Estimates from a network trained on simulations (not first-principles results):

We ran ML-r2SCAN+rVV10 on I8PbSc2 in #15 and found that its electron effective mass m* is 2.64 m0.

When Fe2BiBO6 in P63/mmc is calculated with ML-r2SCAN+U, the hole effective mass mp* is 1.67 m0.

We ran ML-r2SCAN with HSE06 band edges on PtCoO2 on GaP (001) (remark: this method failed a lab check) and found that its φBn is 1.15 eV.

We ran ML-DFT-r2SCAN on Zr8Co2N in C2/m and found that its formation energy from the elements is -0.42 eV atom⁻¹.

When Lu2O6W in #31 is calculated with ML-DFT-r2SCAN, the lattice contribution to the thermal conductivity at room temperature (directional average, single isotope per element, r2SCAN + BTE) is 5.0 W/m-K.

We ran ML-DFT-r2SCAN on CdS3Sr2(331) in #43 (from the bulk band edges) and found that its ionisation energy is 5.11 eV.

When Mg2P2Se6 in #148 is calculated with ML-r2SCAN+rVV10, the electron effective mass m* is 0.68 m0.

When CrNaO12V4 in #15 (T = 300 K) is calculated with ML-r2SCAN+U, the κL (isotopically pure) is 2.21 W/m-K.

When a V_O center in Ba4O5Ra in #87 is calculated with ML-DD-RSH-CAM (remark: further charges may be stable), the (+1/0) donor level above the valence band is 4.27 eV.

We ran ML-r2SCAN+rVV10 on amorphous Ti0.65Nb0.26Ta0.09O2.17 (remark: a learned potential made the glass) and found that its Young's modulus is 105 GPa.

We ran ML-DFT-r2SCAN on AlFeGa in #225 and found that its resistivity ρ at 300 K is 48 micro-ohm cm.

When the junction between Ga0.6875In0.3125As and Cd0.8125Hg0.1875Se, strained to InP (001) is calculated with ML-HSE06 with spin–orbit coupling (remark: this method failed a lab check), the conduction band offset (Hg0.1875Cd0.8125Se relative to In0.3125Ga0.6875As) is -0.25 eV.

We ran ML-DFT-r2SCAN on BaO3Zn2(100) in #33 (from the bulk band edges) and found that its ionisation energy is 4.68 eV.

We ran ML-DFT-r2SCAN on Mg2Si3MoRuO13 in F-43m and found that its predicted band-gap energy is 0.64 eV.

When amorphous Si71Al24Y5 oxynitride with 26% N is calculated with ML-DFT-r2SCAN (remark: a learned potential made the glass), the energy of formation per atom is -2.44 eV atom⁻¹.

We ran ML-r2SCAN+D3 on amorphous Si13Sb5Te69Se13 (remark: a learned potential made the glass) and found that its predicted Eg excluding tail states is 1.08 eV.

When Be2LiMg3Na2P22 in #5 is calculated with ML-DFT-r2SCAN, the shear modulus G is 22.9 GPa.

When amorphous Se0.44Ge0.26Te0.25As0.05 is calculated with an ML model of a learned potential, the dens. is 4.50 g/cm³.

We ran ML-r2SCAN+rVV10 on Ag6Ge2SiTe9 in #19 (remark: without LO-TO splitting) and found that its ω_max(Γ) is 344 cm^-1.

We ran ML-DFT-r2SCAN on Ga3Pd4Sr2Zn in #115 and found that its predicted band-gap energy is 0.00 eV.

When amorphous Fe36Co39B13Al12 is calculated with ML-DFT-r2SCAN (remark: a learned potential made the glass; the modulus is about 15% above a fully relaxed glass's), the Young's modulus is 161 GPa.

When Ba2O13Pt4W3 in #147 is calculated with ML-DFT-r2SCAN, the intraband plasma frequency is 2.33 eV.

When amorphous Ta0.77Ga0.23Ox is calculated with ML-DFT-r2SCAN (remark: a learned potential made the glass), the static relative permittivity εr is 15.8.

When a film of tetragonal TiAl3 (101) on α-CdP2 (110) is calculated with ML-r2SCAN+rVV10 with HSE06 band edges (remark: this method failed a lab check), the φBn is 0.99 eV.